Surrogate-model predictions

Crystal; System; Theory; Migration barrier [eV]
3C-SiC; +1 state of vacancy-assisted Ta on Si sites (with V_Si); ML-estimated r2SCAN; 5.58